Estimates for ideal, clean interfaces

La(111) on BaWO4(101) (scheelite structure)
functional: ML-predicted r²SCAN+rVV10
remark: this method failed a lab check: a work of adhesion's change between two substrates
work of separation W_sep: 0.9 J/m^2

LaNi2 (111)/Ti3AlN (111)
functional: ML-predicted r²SCAN+rVV10
work of separation W_sep: 2.6 J/m^2

Cs2GeF6 (110)/Ba2BiSbO6 (01-12)
functional: ML-predicted r²SCAN+rVV10
work of separation W_sep: 0.5 J/m^2

Pnma PdSi(111) on Pm-3m MgAg(110)
functional: ML-predicted r²SCAN+rVV10
work of separation W_sep: 2.2 J/m^2